Neural-network predictions for known or invented materials (not simulated directly).

formula  space group  system  method  remark  E_form (EF at midgap) [eV]
Ta4Bi8Y3PrO28  P2/m  V(Y), under the most favorable growth conditions for the defect  ML-r2SCAN with HSE06 band edges  further charges may be stable  0.9
Ga2Ti2CaO8  Pm  V(O), under the most favorable growth conditions for the defect  ML-r2SCAN with HSE06 band edges  further charges may be stable  -0.4